Mn21Zr2B6 in #225
functional: ML-DFT (r2SCAN)
bulk modulus B: 110 GPa

Ni7La2Ca3 in #160
functional: ML-DFT (r2SCAN)
average linear thermal expansion coefficient at room temperature: 14 ppm/°C

Sr2CuFeO3Se in P-1
functional: ML-DFT (r2SCAN)
remark: without LO-TO splitting
highest phonon wavenumber at q = 0 (without LO–TO splitting): 652 cm^-1

BiBaNa in #62
functional: ML-r²SCAN, quasi-harmonic to first order
average linear CTE at room temperature (r2SCAN): 21 ppm/°C

SiC (110) (F-43m)/ε-GaSe (0001) heterostructure
functional: ML-r²SCAN+rVV10 with HSE06 band edges
hole barrier from SiC into GaSe: -0.9 eV

In0.125Ga0.875As/Al0.75Ga0.25As on Zn0.625Cd0.375Se(001)
functional: ML-HSE06 + SOC
remark: this method failed a lab check
hole barrier from In0.125Ga0.875As into Al0.75Ga0.25As: 0.4 eV

a-Si24Sb12Se33S31 (at.%)
functional: ML-hybrid DFT (HSE06)
remark: a learned potential made the glass
estimated bandgap energy with band tails omitted: 2.8 eV

Rb2O (100) on a Ca4P2O (001) substrate
functional: ML-r²SCAN+rVV10
remark: this method failed a lab check
interface separation energy: 0.4 J m-2

a-Ge31Te33Se36 (at.%)
functional: ML-r²SCAN+rVV10
remark: a learned potential made the glass
E_form: -0.1 eV per atom

In7V4Nb2TaSe18 in #143, single In ↔ Se site swap, charge: 0
functional: ML-DFT (r2SCAN)
site-exchange energy for two neighboring atoms: 2.8 eV

Sc2BeTe4 in #227
functional: ML-r²SCAN+rVV10
estimated bandgap energy: 0.0 eV

ML WSSe (Se side down) supported on Au (111)
functional: ML-r²SCAN+rVV10
work per unit area to rigidly separate the interface: 0.6 J m-2